# Values estimated by a neural network for real and hypothetical materials

ML-r²SCAN gives the (010) surface of Mg3Mo20PdPt16 [Amm2] a WF of 4.44 eV.